Surrogate-model predictions

ML-estimated r2SCAN+rVV10 predicts that rhombohedral Ni3S2(10-11) on cubic LaPd3(110) has an interface separation energy of 2.14 J/m^2. ML-estimated r2SCAN+rVV10 predicts that tetragonal Mo2N(001) on tetragonal Hf2Si(101) has an interface separation energy of 3.52 J/m^2. ML-estimated r2SCAN+rVV10 gives orthorhombic PdS2(001) on tetragonal Sr2TiO4(001) an interface separation energy of 0.56 J/m^2. ML-estimated r2SCAN+rVV10 gives orthorhombic PtO2(110) on cubic CdTe(100) an interface separation energy of 1.62 J/m^2. ML-estimated r2SCAN+rVV10 predicts that face-centered cubic Au(100) on orthorhombic CoGe2(110) has an interface separation energy of 2.72 J/m^2. ML-estimated r2SCAN+rVV10 predicts that face-centered cubic Ac(100) on cubic SrO(100) (remark: this method failed a lab check: work of separation) has an interface separation energy of 0.75 J/m^2. ML-estimated r2SCAN+rVV10 gives cubic SrO(100) on tetragonal BaCu2O2(001) an interface separation energy of 0.99 J/m^2. ML-estimated r2SCAN+rVV10 predicts that hexagonal LiPd(0001) on rhombohedral Sb2Te3(0001) (remark: this method failed a lab check: work of separation) has an interface separation energy of 1.48 J/m^2. ML-estimated r2SCAN+rVV10 predicts that CsCl-type TiRe(100) on MAX-phase Ti2GaN(0001) has an interface separation energy of 5.59 J/m^2. ML-estimated r2SCAN+rVV10 predicts that L12 Ni3Si(110) on cubic RuSi(110) (remark: this method failed a lab check: work of separation) has an interface separation energy of 4.98 J/m^2. ML-estimated r2SCAN+rVV10 gives rutile-type RuO2(100) on orthorhombic Ir2Si(001) an interface separation energy of 2.35 J/m^2. ML-estimated r2SCAN+rVV10 predicts that Al-ended aluminium diboride-type AlB2(0001) covered by K(110) (remark: this method has passed no lab check, and failed one on pairs that react) has a work of interfacial separation per unit area of 0.81 J/m^2. ML-estimated r2SCAN+rVV10 gives hcp Er(10-11) on cubic ZrN(100) an interface separation energy of 2.41 J/m^2. ML-estimated r2SCAN+rVV10 gives hexagonal Pt2Ge(10-10) on cubic Ir(111) an interface separation energy of 3.76 J/m^2. ML-estimated r2SCAN+rVV10 predicts that hexagonal NiSb(0001) on monoclinic YTaO4(010) (remark: this method failed a lab check: work of separation) has an interface separation energy of 1.56 J/m^2. ML-estimated r2SCAN+rVV10 gives delafossite PtCoO2(0001) on hexagonal Pm(0001) an interface separation energy of 5.77 J/m^2. ML-estimated r2SCAN+rVV10 gives cubic YN(100) on cubic MgTe2(100) an interface separation energy of 0.55 J/m^2. ML-estimated r2SCAN+rVV10 predicts that body-centered cubic W(110) on L12 Ni3Si(100) has an interface separation energy of 5.56 J/m^2. ML-estimated r2SCAN+rVV10 predicts that orthorhombic Sr2Sn(001) on tetragonal Cs2HgO2(001) has an interface separation energy of 0.61 J/m^2. ML-estimated r2SCAN+rVV10 predicts that β-BaO2H2(001) on rhombohedral BiI3(0001) has an interface separation energy of 0.26 J/m^2. ML-estimated r2SCAN+rVV10 gives body-centered cubic V(110) on orthorhombic SiSe2(110) (remark: this method failed a lab check: work of separation) an interface separation energy of 1.53 J/m^2. ML-estimated r2SCAN+rVV10 gives hexagonal LaGa2(0001) on hexagonal CdSe(0001)A (remark: this method failed a lab check: work of separation) an interface separation energy of 1.8 J/m^2. ML-estimated r2SCAN+rVV10 gives Cu3Au-type NbIr3(111) on cubic YH2(111) an interface separation energy of 2.96 J/m^2. ML-estimated r2SCAN+rVV10 predicts that P4/mmm FePt(001) on P6/mmm NbB2(0001) has an interface separation energy of 5.92 J/m^2. ML-estimated r2SCAN+rVV10 gives I41md NbP(103) on P-3m1 PtSe2(0001) an interface separation energy of 0.59 J/m^2. ML-estimated r2SCAN+rVV10 predicts that Fm-3m Ir(110) on P21/c LaTaO4(001) (remark: this method failed a lab check: work of separation) has an interface separation energy of 1.71 J/m^2. ML-estimated r2SCAN+rVV10 gives 3C-Ag(111) on quartz-type AlAsO4(0001) (remark: this method failed a lab check: work of separation) an interface separation energy of 0.77 J/m^2. ML-estimated r2SCAN+rVV10 predicts that ζ-Fe2N-type V2C(110) covered by Ru(0001) (remark: this method has passed no lab check, and failed one on pairs that react) has a work of interfacial separation per unit area of 5.24 J/m^2. ML-estimated r2SCAN+rVV10 gives β-Co(100) on skutterudite CoSb3(110) (remark: this method failed a lab check: work of separation) an interface separation energy of 2.89 J/m^2. ML-estimated r2SCAN+rVV10 gives rhombohedral RbSmO2(10-14) on TiO2(101) (I41/amd) an interface separation energy of 1.06 J/m^2. ML-estimated r2SCAN+rVV10 predicts that P-43m Cu3NbS4(110) on P21/c LaTaO4(001) has an interface separation energy of 0.96 J/m^2. ML-estimated r2SCAN+rVV10 gives cubic LaH2(110) on tetragonal BaSrTi2O6(100) [perovskite (110)] (remark: this method failed a lab check: work of separation) an interface separation energy of 1.94 J/m^2.